{"formula": "MgCdInAgTe4", "sg": "I-42m", "case": "(102) surface", "xc": "ML-r2SCAN+rVV10", "surface formation energy [J m-2]": 0.42}
{"formula": "InGa3Sn(001) slab", "sg": "P-1", "xc": "ML-DFT (PBEsol)", "surface formation energy [J m-2]": 0.46}
{"formula": "Rb3TlBr4", "sg": "R-3m", "case": "(02-21) surface", "xc": "ML-r2SCAN+rVV10", "surface formation energy [J m-2]": 0.24}
{"formula": "LuAu4(310) slab", "sg": "I4/m", "xc": "ML-r2SCAN meta-GGA", "surface formation energy [J m-2]": 1.13}
{"formula": "Hf8Nb9Ga3(10-10) slab", "sg": "P-6", "xc": "ML-r2SCAN meta-GGA", "surface formation energy [J m-2]": 1.99}
{"formula": "SrCa4MgNi4O10(10-13) slab", "sg": "P-31m", "xc": "ML-r2SCAN+U", "surface formation energy [J m-2]": 1.06}
{"formula": "Zn2CuIn8(100) slab", "sg": "P4/mmm", "xc": "ML-r2SCAN meta-GGA", "surface formation energy [J m-2]": 0.44}
{"formula": "Ag2CdSnSe4(010) slab", "sg": "Pc", "xc": "ML-r2SCAN+rVV10", "surface formation energy [J m-2]": 0.34}